Estimates, from a fitted model

For each compound: ML-estimated fundamental gap [electron volts]; ML-estimated ΔH_f [eV/atom]; ML-estimated thermal conductivity [W/(m K)]; ML-estimated Young's modulus [GPa]; ML-estimated melting point [K]
V2Mn2Ba2O11: 1.7, -2.54, 2.41, 87, 1559
Pb0.89Sn0.11Se (Fm-3m, cubic): 0.09, -0.49, 1.30, 68, 1278
C4SBr4O2: 2.9, -0.20, 1.37, 11.7, 387
Zn4SnO5: 2.9, -1.67, 3.83, 90, 1455
ZrZnN2: 2.5, -1.17, 7.4, 232, 1996
Cu2.2Pd0.8NO0.396: 0.9, 0.08, 3.60, 106, 1176
Ti0.95Te0.05O2: 3.1, -3.17, 4.78, 229, 1892
SiAg2S3: 2.8, -0.49, 0.274, 43.1, 1025
Rb0.2Cs0.8F (Fm-3m, cubic): 9.6, -2.87, 0.68, 28.2, 950
Li1.9Ag0.1SnS3: 2.6, -1.01, 2.05, 42.4, 1015
Cs2SnCu2Se4: 1.7, -0.79, 0.64, 33.0, 1091
RhMnYSe5: 0.74, -1.04, 1.73, 65, 1361
Sn2Hg3H2Se8: 1.4, -0.24, 0.63, 29.9, 729
CuSb2S4: 1.0, -0.31, 1.10, 36.7, 776
ZnSrSiS4: 4.1, -1.41, 1.45, 60, 1379
Al0.9In0.1N: 5.0, -1.47, 18.9, 286, 2378
Pd3Tl4Se6: 0.66, -0.36, 0.87, 30.9, 844
SnAgYTe4: 0.46, -0.69, 0.64, 38.4, 1076
Rb3As2I9 (P-3m1, trigonal): 2.0, -0.83, 0.343, 16.5, 762
ZnAg2SiSnO5: 2.7, -1.63, 1.03, 69, 1116
PbAg2SiO0.03Se3.97: 1.5, -0.38, 0.294, 32.4, 965
Cd3AsSe4Cl: 2.2, -0.59, 0.64, 37.6, 973
PbS0.03O0.97: 2.1, -1.15, 2.42, 42.2, 1078
Al2Eu4BaGe2O14: 3.0, -3.13, 3.73, 186, 1898
Pt3Ag2Mg6SeS9: 1.7, -1.01, 1.23, 67, 1351
Pb2CSe2O5.76Br0.24: 3.5, -1.07, 0.94, 43.4, 936
PdS0.08Se1.92: 0.62, -0.27, 9.6, 55, 967
Hg2Zn0.97Cd0.03Se3: 0.56, -0.42, 0.86, 49.6, 1148
Gd4GaSbTe9: 0.64, -1.15, 0.59, 57, 1328
SiSe1.8Al0.2: 2.5, -0.61, 1.87, 32.8, 949
TaHfN3: 1.7, -1.47, 6.9, 364, 2453
ZnRb2Ge3Se8: 2.3, -0.72, 0.71, 29.3, 901